Approximate values: calculated results with some random noise added.

Approximate DFT (r2SCAN) | interstitial Cu at the Si0.5Ge0.5/Si(111) interface (1.95 × 10¹⁴ atoms per square centimeter) (remark: another sort of site lies lower; the alloy is an ordered stand-in) | segregation energy (from the interior of Si0.5Ge0.5) | -0.29 eV
For the segregation energy (from the interior of In0.5Ga0.5P) for N replacing As or P at the interface of In0.5Ga0.5P grown on GaAs(001) (1.56 × 10¹⁴ atoms per square centimeter), the approximate hybrid DFT (HSE06) value is about 0.0 eV.
Approximate DFT (r2SCAN) | P in place of Ge or Si at the interface of Ge on Si(110) (1.59×10¹⁴ per cm²) | segregation energy (from the interior of Si) | about 0.03 eV
System: Sn in place of Si at the interface of GaP on Si(001) (1.69×10¹⁴ per cm²); functional: approximate DFT (r2SCAN); segregation energy (from the interior of Si): about -0.1 eV.
[approximate hybrid DFT (HSE06)] The segregation energy (from the interior of GaAs) for the Al0.25Ga0.75As/GaAs(001) heterostructure with an interfacial As atom replaced by O (1.56 × 10¹⁴ atoms per square centimeter) is -0.55 eV.
In this work, the segregation energy (from the interior of Si0.75Ge0.25) for the Si/Si0.75Ge0.25(001) heterostructure with Bi replacing an interfacial Ge or Si atom (0.83 × 10¹⁴ atoms per square centimeter) (remark: the alloy is an ordered stand-in) at the approximate DFT (r2SCAN) level is about -0.01 eV.
For Te in place of Ge or Si at the interface of Si0.5Ge0.5 on Si(111) (0.65×10¹⁴ per cm²) (remark: the alloy is an ordered stand-in), the segregation energy (from the interior of Si) at the approximate DFT (r2SCAN) level of theory is -0.04 eV.
For a system consisting of Be replacing Ga or In at the interface of In0.5Ga0.5As grown on InP(001) (1.43 × 10¹⁴ atoms per square centimeter), the approximate hybrid DFT (HSE06) segregation energy (from the interior of In0.5Ga0.5As) is about 0.05 eV.
The segregation energy (from the interior of Si) obtained with approximate DFT (r2SCAN) for Al substituting for Si at the interface between GaP and the Si(001) substrate (0.84 × 10¹⁴ atoms per square centimeter) is -1.0 eV.
With approximate hybrid DFT (HSE06), the segregation energy (from the interior of Si) for an interfacial Zn_Ge or Zn_Si defect in the Si0.75Ge0.25/Si(110) heterostructure (1.19 × 10¹⁴ atoms per square centimeter) (remark: the alloy is an ordered stand-in) is -0.3 eV.
Within approximate hybrid DFT (HSE06), the segregation energy (from the interior of GaAs) for F_i at the In0.5Ga0.5P/GaAs(001) heterointerface (1.56 × 10¹⁴ atoms per square centimeter) comes to -0.26 eV.
The predicted segregation energy (from the interior of Si0.5Ge0.5) for an interfacial Al_Ge or Al_Si defect in the Si0.5Ge0.5/Si(110) heterostructure (1.19 × 10¹⁴ atoms per square centimeter) (remark: the alloy is an ordered stand-in), using approximate DFT (r2SCAN), is about 0.15 eV.
The entry for Mg substituting for Al, Ga or In at the In0.5Al0.5As/In0.5Ga0.5As(001) interface (1.44 × 10¹⁴ atoms per square centimeter) records the approximate DFT (r2SCAN) segregation energy (from the interior of In0.5Al0.5As) as -0.1 eV.
